Values estimated by a neural network for real and hypothetical materials (not calculations).

ML-r²SCAN run on orthorhombic Ca3 Pt1 Zn2 (Pnma) finished: shear modulus = 15.9 GPa
ML-HSE06 run on hexagonal Au1 Ir1 S2 (P6_3/mmc), S_i (remark: further charges may be stable) finished: (0/+1) defect level above the top of the valence band = 0.38 eV
ML-r2SCAN+rVV10 run on C54-structured TiSi2 (001) covered by Cu3Au (111) (remark: this method failed a lab check) finished: work of interfacial separation per unit area = 2.93 J/m2
ML-r²SCAN run on (001)-oriented triclinic Cu7 Ge8 Ni1 O28 surface (P1) finished: surface energy σ = 0.72 J/m2
ML-r2SCAN+rVV10 with HSE06 band edges run on orthorhombic Sc1 Te3 Y1 (Cmc2_1), Te_i, at the chemical potential limit most favorable to the defect (remark: further charges may be stable) finished: defect formation energy E^f for a mid-gap Fermi level = 1.48 eV
an ML model of a dielectric-dependent hybrid with spin–orbit coupling run on β-Al0.75In0.5Ga0.75O3/β-Al0.25In0.25Ga1.5O3 on a (001) β-AlGaO3 substrate (remark: this method failed a lab check) finished: band offset CBM(second layer) − CBM(first layer) = 0.02 eV
ML-HSE06 with spin–orbit coupling run on Ga0.5In0.5As/Al0.25In0.75As on a (001) InP substrate (remark: this method failed a lab check) finished: band offset CBM(second layer) − CBM(first layer) = 0.17 eV
ML-r²SCAN run on monoclinic Ga3 Rh1 Sc3 (C2/m) finished: Drude plasma frequency = 2.67 eV
ML-r2SCAN+rVV10 run on monoclinic Br2 Cl1 Pr1 (C2/m) finished: me* = 1.63 m_e
ML-r²SCAN run on (01-14)-oriented trigonal Nb4 O15 Sr5 surface (P-3m1) finished: surface energy σ = 0.99 J/m2
ML-r²SCAN run on cubic Hf3 Mo1 N6 (Ia-3) finished: shear modulus = 121 GPa
ML-PBEsol run on (001)-oriented tetragonal Te4 Ti1 surface (P4/mcc) finished: work function φ = 4.65 eV
ML-HSE06 with spin–orbit coupling run on Al0.25In0.75As/In0.875Al0.125As0.5P0.5 on a (110) AlAs0.0625Sb0.9375 substrate (remark: this method failed a lab check) finished: band offset VBM(first layer) − VBM(second layer) = 0.09 eV
ML-DD-RSH-CAM run on orthorhombic C5H6MnN8 (Fdd2), Mg_C (remark: further charges may be stable) finished: acceptor ionization energy (−1/0) = 3.28 eV
ML-r²SCAN run on Co4AuGa8 (P4/mmm), (113) surface finished: work function φ = 4.55 eV
ML-r²SCAN run on rhombohedral Al4 Ge1 Ni5 (R-3m) finished: ΔHf = -0.55 eV/atom
ML-r2SCAN and r2SCAN+rVV10 run on monoclinic Bi1 Br5 Ca4 (C2/m) finished: static dielectric constant = 8.4
ML-r2SCAN+rVV10 run on NaSiH (P21/m) finished: ΔHf = -0.17 eV/atom
ML-r2SCAN+rVV10 run on Pd(001) on ZnF2(110) (rutile structure) (remark: this method failed a lab check) finished: work of interfacial separation per unit area = 0.78 J/m2
ML-HSE06 run on monoclinic Lu11 O24 Y5 (C2) finished: optical dielectric constant = 3.59
ML-r2SCAN+rVV10 with HSE06 band edges run on trigonal Co2AlSi2 (0001)/rhombohedral Al2O3 (0001) (remark: this method failed a lab check) finished: Schottky barrier Φn = 4.34 eV
ML-r²SCAN run on Cr5Si3 (P63/mcm), neutral Cr vacancy, Cr-rich finished: formation enthalpy = 1.12 eV
ML-r2SCAN+rVV10 run on amorphous Hf52Zr48 oxynitride with 50% N (remark: a learned potential made the glass) finished: formation energy E_f = -2.67 eV/atom
ML-r²SCAN run on trigonal scandium(III) phosphate (ScPO4) (P3_121), (10-10) surface plane finished: ionization potential (IP) = 8.30 eV
an ML model of a learned potential run on amorphous As73Al27 oxide finished: mass density ρm = 3.29 g/cc
ML-r2SCAN+rVV10 run on amorphous Sn61Zn26Hf13 oxide (remark: a learned potential made the glass) finished: material density = 6.84 g/cc
ML-r²SCAN run on tetragonal Ca8 Mg1 Pd4 (I4/mmm) finished: estimated energy band gap = 0.00 eV
ML-HSE06, on the structure from r2SCAN run on KC3ON4H (P21/c) finished: high-frequency dielectric constant (HSE06) = 2.64
ML-r2SCAN+rVV10 run on amorphous Si52Al37La11 oxide (remark: a learned potential made the glass) finished: Young's modulus E = 82 GPa
ML-r²SCAN run on (001)-oriented orthorhombic O5 U1 W1 surface (Pcca) finished: work function φ = 4.95 eV
ML-HSE06 run on SiGe3S4O4 (I212121) finished: estimated energy band gap = 3.98 eV
ML-r²SCAN run on B4COCl6 (R3m), (11-20) surface finished: surface energy σ = 0.04 J/m2